Surrogate-model predictions

{"compound": "Fm-3m Co2MnGa(110) on Fd-3m LaPt2(110)", "method": "surrogate r2SCAN+rVV10", "work of separation [J/m²]": 3.27}
{"compound": "NdGa2(10-11) grown on ZrAl3(001)", "method": "surrogate r2SCAN+rVV10", "work of separation [J/m²]": 2.26}
{"compound": "I-42d ZnGeAs2(110) on Pnma CaZrO3(001)", "method": "surrogate r2SCAN+rVV10", "work of separation [J/m²]": 1.08}
{"compound": "In(110) grown on Fe3Al2Si4(001)", "method": "surrogate r2SCAN+rVV10", "work of separation [J/m²]": 2.34}
{"compound": "Pm-3m TbZn(110) on P-3m1 Co2AlSi2(01-11)", "method": "surrogate r2SCAN+rVV10", "work of separation [J/m²]": 2.76}
{"compound": "TiRu(111) grown on PtGe2(010)", "method": "surrogate r2SCAN+rVV10", "work of separation [J/m²]": 3.52}
{"compound": "Ti5Si3(0001) grown on YRh2(100)", "method": "surrogate r2SCAN+rVV10", "work of separation [J/m²]": 4.4}
{"compound": "TiSi(210) grown on TaO2(100)", "method": "surrogate r2SCAN+rVV10", "work of separation [J/m²]": 1.56}
{"compound": "BaSiO3(001) grown on NaI(100)", "method": "surrogate r2SCAN+rVV10", "work of separation [J/m²]": 0.48}
{"compound": "tetragonal MoO2(100) grown on YB4(110)", "method": "surrogate r2SCAN+rVV10", "work of separation [J/m²]": 2.5}
{"compound": "Fm-3m TbTe(100) on Fm-3m BaO(100)", "method": "surrogate r2SCAN+rVV10", "remark": "this method failed a lab check: work of separation", "work of separation [J/m²]": 0.46}
{"compound": "Pm-3n Nb3Au(110) on P4/mbm Mo3B2(110)", "method": "surrogate r2SCAN+rVV10", "work of separation [J/m²]": 5.56}
{"compound": "BaNiO3(10-10) grown on BaMg2Bi2(0001)", "method": "surrogate r2SCAN+rVV10", "work of separation [J/m²]": 1.21}
{"compound": "LaRu2(110) grown on Pt(110)", "method": "surrogate r2SCAN+rVV10", "work of separation [J/m²]": 5.06}
{"compound": "Fe2B(101) grown on Mo2B(211)", "method": "surrogate r2SCAN+rVV10", "work of separation [J/m²]": 4.64}
{"compound": "Cmcm Pd3Te2(110) on Pmn21 Cu2MgSiSe4(010)", "method": "surrogate r2SCAN+rVV10", "remark": "this method failed a lab check: work of separation", "work of separation [J/m²]": 0.74}
{"compound": "AuSn4(010) grown on monoclinic Al2O3(100)", "method": "surrogate r2SCAN+rVV10", "remark": "this method failed a lab check: work of separation", "work of separation [J/m²]": 0.33}
{"compound": "Ti2C(100) grown on CaBr2(010)", "method": "surrogate r2SCAN+rVV10", "remark": "this method failed a lab check: work of separation", "work of separation [J/m²]": 0.56}
{"compound": "CoSn(0001) grown on AlN(0001)A", "method": "surrogate r2SCAN+rVV10", "remark": "this method failed a lab check: work of separation", "work of separation [J/m²]": 2.76}
{"compound": "CaCl2(100) grown on ZrSe2(0001)", "method": "surrogate r2SCAN+rVV10", "work of separation [J/m²]": 0.11}
{"compound": "ZrIr3(111) grown on V2AlC(0001)", "method": "surrogate r2SCAN+rVV10", "work of separation [J/m²]": 6.35}
{"compound": "CuScS2(11-20) grown on HfSiO4(100)", "method": "surrogate r2SCAN+rVV10", "work of separation [J/m²]": 0.81}
{"compound": "YAg(110) grown on NiMnSb(110)", "method": "surrogate r2SCAN+rVV10", "work of separation [J/m²]": 2.36}
{"compound": "SrSnO3(001)/Ir(111) interface", "method": "surrogate r2SCAN+rVV10", "remark": "this method failed a lab check: a work of adhesion's change between two substrates", "work of separation [J/m²]": 1.86}
{"compound": "RbF(100) grown on CuInTe2(001)", "method": "surrogate r2SCAN+rVV10", "work of separation [J/m²]": 0.2}
{"compound": "WC-terminated W2C(110)/Ca(111) interface", "method": "surrogate r2SCAN+rVV10", "remark": "this method has passed no lab check, and failed one on pairs that react", "work of separation [J/m²]": 2.75}
{"compound": "Y5Si3(10-10) grown on Cu(111)", "method": "surrogate r2SCAN+rVV10", "work of separation [J/m²]": 2.93}
{"compound": "ZrRu(110) grown on Rb2Se(110)", "method": "surrogate r2SCAN+rVV10", "remark": "this method failed a lab check: work of separation", "work of separation [J/m²]": 0.99}
{"compound": "Bi2Ir2O7(100) grown on BaSiF6(10-10)", "method": "surrogate r2SCAN+rVV10", "remark": "this method failed a lab check: work of separation", "work of separation [J/m²]": 0.36}
{"compound": "Na(100) grown on LuS(100)", "method": "surrogate r2SCAN+rVV10", "work of separation [J/m²]": 0.42}
{"compound": "Na(100) grown on Na2PtO2(001)", "method": "surrogate r2SCAN+rVV10", "remark": "this method failed a lab check: work of separation", "work of separation [J/m²]": 0.56}
{"compound": "Pm-3m LaSn3(100) on Fd-3m HfW2(100)", "method": "surrogate r2SCAN+rVV10", "work of separation [J/m²]": 3.5}